Surrogate-model predictions

* HfO2 (Pca21), silicon substituting for hafnium beside carbon in place of one hafnium atom: estimated HSE06 binding energy of the +3 complex 1.19 eV